Machine-learning estimates for real and hypothetical materials.

Q: What does ML-r2SCAN+rVV10 give for a-HfO2-MgO (molar ratio 91:9) (remark: a learned potential made the glass)?
A: The modulus of elasticity in tension is 151 GPa.

Task: estimate the ML-r2SCAN+rVV10 result for R-3m MoB2(10-14) on F-43m CuBr(110) (remark: this method failed a lab check).
Answer: work per unit area to separate the interface into two free surfaces 1.21 J m⁻²

Q: What does ML-r²SCAN give for a neutral vacancy on the C sublattice in Co3GaC (Pm-3m) (μ_C at the C-rich limit)?
A: The defect formation enthalpy ΔH_f is -0.30 eV.

Q: What does ML-r²SCAN give for Mn2As2O7 (P2_1/c)?
A: The ε(0) is 10.7.